Estimates, from a fitted model

# ML-estimated fundamental band gap [eV]
Tl2Pd2O7, 1.24
La₃WCl₂.₃I₀.₇O₆, 3.48
MoHg₃(SCl₃)₂, 2.54
CrGa₀.₅Si₀.₅Te₃ [R3̄], 0.34
KYbMgS3, 2.69
NbCu₃Te₀.₀₃S₃.₉₇, 2.55
LiCu₂TeS₆, 1.71
CdGa₂S₃.₆O₀.₄, 3.32
RbInO₂ [R3̄m], 3.69
TlH3(SO3)2, 5.01
KLaGeSe₄, 2.46
Rb₂Hg₃Si₂S₈, 2.85
HoNbMoO₄, 0.41
Cu₂.₆Ag₀.₄Cd₂In₃S₈, 1.62
Cs2RbScI6, 3.01
WO₂.₆₉F₀.₃₁, 3.32
SrHf₀.₇Ti₀.₃O₃, 3.79
Ir₂S₂.₈O₀.₂, 1.14
Cs₀.₄K₀.₆VP₂S₇ [C2], 1.64
AgHgAlS₃, 2.17
Rb₂I₆S, 1.51
BaScAg₀.₀₅Cu₀.₉₅S₃, 2.07
CoPSO, 1.69
NaLuS₂O₆, 5.93